Values estimated by a neural network for possibly hypothetical materials (not simulated directly):

* (201)-oriented ZnW surface [No. 65]: ML-DFT (r2SCAN) r²SCAN ΔE_ads(H) -0.81 eV
* (100)-oriented VZr3GeN3 surface [No. 221]: an ML model of the study of adsorption in HSE06 (starting from r2SCAN's structures) energy of sulfur adsorption with the Heyd–Scuseria–Ernzerhof (HSE06) functional -2.06 eV
* (130)-oriented SmBe8Cu2PPt7 surface [No. 63]: ML-BEEF-vdW, on RPBE's structures adsorption energy ΔE_H calculated with the BEEF-vdW functional -0.49 eV
* (100)-oriented ZrTaMo2 surface [No. 44]: ML-RPBE adsorption energy of atomic hydrogen at the GGA-RPBE level -0.88 eV
* (101)-oriented Y2TiN3 surface [No. 71]: an ML model of the study of adsorption in HSE06+D4 (starting from r2SCAN's structures) adsorption energy of carbon from HSE06 with the D4 dispersion correction 2.63 eV
* (20-1)-oriented La3Ir2Ga4 surface [No. 12]: ML-RPBE energy of adsorption of H2O (GGA-RPBE) -0.52 eV
* LaRh3P2 [C2/m], (110) surface: ML-DFT (r2SCAN) CO adsorption energy using the regularized-restored SCAN (r²SCAN) functional -2.05 eV
* MnCoOsSi [F-43m], (110) surface: ML-RPBE adsorption energy of atomic hydrogen at the GGA-RPBE level -0.68 eV
* (11-20)-oriented VTi2Cu9 surface [No. 166]: an ML model of the study of adsorption in HSE06+D4 (starting from r2SCAN's structures) adsorption energy of sulfur from HSE06 with the D4 dispersion correction -2.88 eV
* (100)-oriented Sn8Ni15MnIn8 surface [No. 216]: ML-RPBE adsorption energy of atomic hydrogen at the GGA-RPBE level -0.28 eV
* (111)-oriented LiMg6Pt surface [No. 225]: an ML model of the study of adsorption in HSE06+D4 (starting from r2SCAN's structures) adsorption energy of hydrogen from HSE06 with the D4 dispersion correction -0.46 eV
* Sc3Mn5SnGe3 [Pmm2], (010) surface: an ML model of the study of adsorption in HSE06+D4 (starting from r2SCAN's structures) adsorption energy of hydrogen from HSE06 with the D4 dispersion correction -0.74 eV
* (011)-oriented nickel monoaluminide surface [No. 62]: ML-DFT (r2SCAN) H2O adsorption energy using the regularized-restored SCAN (r²SCAN) functional -0.68 eV
* (011)-oriented iron monoantimonide surface [No. 62]: ML-RPBE adsorption energy of atomic hydrogen at the GGA-RPBE level -0.18 eV
* Lu3Ni4Si4 [Immm], (001) surface: ML-RPBE energy of adsorption of CO (GGA-RPBE) -1.54 eV
* (110)-oriented GeTaRe2 surface [No. 225]: ML-BEEF-vdW, on RPBE's structures adsorption energy ΔE_H calculated with the BEEF-vdW functional -0.73 eV
* (111)-oriented ScB4 surface [No. 127]: an ML model of the study of adsorption in HSE06 (starting from r2SCAN's structures) energy of hydrogen adsorption with the Heyd–Scuseria–Ernzerhof (HSE06) functional -1.11 eV
* TiTaC2 [R-3m], (02-21) surface: ML-DFT (r2SCAN) r²SCAN ΔE_ads(F) -1.50 eV
* (110)-oriented LaAuAl3 surface [No. 107]: ML-DFT (r2SCAN) r²SCAN ΔE_ads(Cl) -2.21 eV
* (001)-oriented HfV5Si6Ni2 surface [No. 139]: an ML model of the study of adsorption in HSE06 (starting from r2SCAN's structures) energy of fluorine adsorption with the Heyd–Scuseria–Ernzerhof (HSE06) functional -1.50 eV
* TiCS [P4/nmm], (001) surface: an ML model of the study of adsorption in HSE06 (starting from r2SCAN's structures) energy of chlorine adsorption with the Heyd–Scuseria–Ernzerhof (HSE06) functional 0.86 eV
* (100)-oriented ordered In0.2Al0.8As surface [No. 44]: ML-RPBE adsorption energy of atomic oxygen at the GGA-RPBE level 0.17 eV
* ScGe2 [P-3m1], (01-11) surface: an ML model of the study of adsorption in HSE06 (starting from r2SCAN's structures) energy of chlorine adsorption with the Heyd–Scuseria–Ernzerhof (HSE06) functional -1.46 eV
* Ca3Ga2As4 [C2/c], (10-1) surface: ML-RPBE adsorption energy of atomic nitrogen at the GGA-RPBE level 1.23 eV